Estimates, from a fitted model

For each compound: ML-estimated formation enthalpy [eV/atom]; ML-estimated heat conductivity [W/(m K)]; ML-estimated highest phonon frequency [cm-1]; ML-estimated volume per atom [Å³]; ML-estimated Vickers hardness [GPa]
Cd₉Hg₂Te₆I₇Br₃, -0.61 0.371 200 34.6 0.71
InAgBBr7, -0.71 0.416 717 31.1 0.79
CrCd5O8, -1.5 2.51 761 13.68 4.4
B2Se3, -0.23 8.7 903 22.0 3.0
tetragonal Eu₃Cu₂ (P4/mbm), -0.18 4.93 146 29.6 1.0
Y₃PtI₁₃, -1.2 0.61 208 41.2 0.9
CoC2O4, -1.3 3.79 1736 10.78 4.3
Ag₂PdI₂Br₂, -0.39 0.399 228 29.8 0.63